Surrogate-model predictions

We ran estimated r2SCAN+rVV10 on TiN (100) deposited on K2SnCl6 (111) (remark: this method failed a lab check: work of separation) and found that its interface separation energy is 0.65 J/m2.
When PtGe (011) deposited on NbGa3 (101) is calculated with estimated r2SCAN+rVV10, the interface separation energy is 2.28 J/m2.
We ran estimated r2SCAN+rVV10 on ZrTe2 (0001) deposited on BaS3 (101) (remark: this method failed a lab check: work of separation) and found that its interface separation energy is 0.32 J/m2.
When TiRe (110) deposited on SnO2 (100) is calculated with estimated r2SCAN+rVV10 (remark: this method failed a lab check: work of separation), the interface separation energy is 3.96 J/m2.